{"formula": "Ba6AsP2N", "sg": "P21/c", "xc": "ML-r2SCAN+rVV10", "hole effective mass [m0]": 1.75}
{"formula": "CsNaU2Ag2Br12", "sg": "P63/mmc", "xc": "ML-r2SCAN+U", "hole effective mass [m0]": 9.6}
{"formula": "Ca4TeS3", "sg": "Pm-3m", "xc": "ML-r2SCAN+rVV10", "hole effective mass [m0]": 0.65}
{"formula": "C11H12N2O9", "sg": "P-1", "xc": "ML-r2SCAN+rVV10", "hole effective mass [m0]": 10.2}
{"formula": "CdGa4As4S", "sg": "R3m", "xc": "ML-r2SCAN meta-GGA", "hole effective mass [m0]": 0.44}
{"formula": "Co2V2O7 (cobalt pyrovanadate)", "sg": "P1", "xc": "ML-r2SCAN+U", "hole effective mass [m0]": 8.4}
{"formula": "MgMn2V2P4O20", "sg": "P21", "xc": "ML-r2SCAN+U", "hole effective mass [m0]": 7.8}
{"formula": "NaMgBr3", "sg": "P-3c1", "xc": "ML-r2SCAN meta-GGA", "hole effective mass [m0]": 2.71}
{"formula": "C15H17ClCuN2O2", "sg": "P-1", "xc": "ML-r2SCAN+rVV10", "hole effective mass [m0]": 19.0}
{"formula": "C5H5N5O (guanine)", "sg": "P-3m1", "xc": "ML-r2SCAN+rVV10", "hole effective mass [m0]": 6.2}
{"formula": "Y2MgO4", "sg": "C2/m", "xc": "ML-r2SCAN meta-GGA", "hole effective mass [m0]": 2.52}
{"formula": "Fe2OsO5", "sg": "Cmcm", "xc": "ML-r2SCAN+U", "hole effective mass [m0]": 2.14}
{"formula": "BeSi2O5", "sg": "Ccc2", "xc": "ML-r2SCAN+U", "hole effective mass [m0]": 4.2}
{"formula": "CaCuSeF", "sg": "P4/nmm", "xc": "ML-r2SCAN meta-GGA", "hole effective mass [m0]": 1.05}
{"formula": "KRb2Sr3V3Se12", "sg": "Cc", "xc": "ML-r2SCAN+rVV10", "hole effective mass [m0]": 2.49}
{"formula": "Sr2SiS8O28", "sg": "P21/c", "xc": "ML-r2SCAN meta-GGA", "hole effective mass [m0]": 22.9}
{"formula": "Y2ScPa3Se12", "sg": "C2/m", "xc": "ML-r2SCAN+rVV10", "hole effective mass [m0]": 0.81}
{"formula": "Hf8Te7Se32S", "sg": "C2/m", "xc": "ML-r2SCAN meta-GGA", "hole effective mass [m0]": 0.86}
{"formula": "Tm12Si5S28", "sg": "P1", "xc": "an ML model of a calculation of effective masses (r2SCAN on HSE06's structure, without spin-orbit coupling)", "⟨mh*⟩ [m0]": 5.2}
{"formula": "C8H7N3O4", "sg": "P-1", "xc": "ML-r2SCAN+rVV10", "hole effective mass [m0]": 7.9}
{"formula": "MgGa4P4S", "sg": "R3m", "xc": "ML-r2SCAN meta-GGA", "hole effective mass [m0]": 0.64}
{"formula": "CsAgCeBr6", "sg": "P-31c", "xc": "ML-r2SCAN+rVV10", "hole effective mass [m0]": 16.7}
{"formula": "CaY2SnO6", "sg": "R-3", "xc": "ML-r2SCAN meta-GGA", "hole effective mass [m0]": 2.02}
{"formula": "K2SbF5 (potassium pentafluoroantimonate(III))", "sg": "P21/c", "xc": "ML-r2SCAN meta-GGA", "hole effective mass [m0]": 10.8}